Estimated by a model fitted to DFT

## BaWO₄(001)/rhombohedral LaAlO₃(01-12) stack
ML-estimated r²SCAN+rVV10 results
W_sep: 1 J m-2

## P63/mmc Lu(0001) on Fm-3m NaBr(100)
ML-estimated r²SCAN+rVV10 results
remark: this method failed a lab check: work of separation
W_sep: 0.55 J m-2

## LuRh₂(111)/V₂AlC(0001) stack
ML-estimated r²SCAN+rVV10 results
W_sep: 5.15 J m-2

## YbIn(110)/Ni(110) stack
ML-estimated r²SCAN+rVV10 results
W_sep: 2.97 J m-2

## LiGa(111)/Ag₃AsS₄(010) stack
ML-estimated r²SCAN+rVV10 results
remark: this method failed a lab check: work of separation
W_sep: 1.53 J m-2

## Ga₂AsP(001) [zincblende (100)]/RuS₂(100) stack
ML-estimated r²SCAN+rVV10 results
W_sep: 1.51 J m-2

## Fm-3m ThN(100) on I41/a CaWO4(001)
ML-estimated r²SCAN+rVV10 results
remark: this method failed a lab check: work of separation
W_sep: 2.24 J m-2

## Ru₅Si₃(110)/Cr₃C₂(001) stack
ML-estimated r²SCAN+rVV10 results
W_sep: 5.01 J m-2

## TaO₂(100)/NbB(111) stack
ML-estimated r²SCAN+rVV10 results
W_sep: 2.59 J m-2

## cubic ZrO₂(110)/GaPO₄(10-10) stack
ML-estimated r²SCAN+rVV10 results
W_sep: 0.89 J m-2

## CoAl(110) coating on Ta₂Si(101)
ML-estimated r²SCAN+rVV10 results
remark: this method has passed no lab check, and failed one on pairs that react
W_sep: 3.87 J m-2

## IrO₂(110)/LiC(011) stack
ML-estimated r²SCAN+rVV10 results
remark: this method failed a lab check: work of separation
W_sep: 1.97 J m-2